# Properties predicted by machine learning for materials that may not exist

We ran ML-r²SCAN+U shifted to the HSE06 gap on InLaF6 in I4/mmm and found that its optical absorption edge at 10 μm⁻¹ (direct transitions only) is 8.56 eV.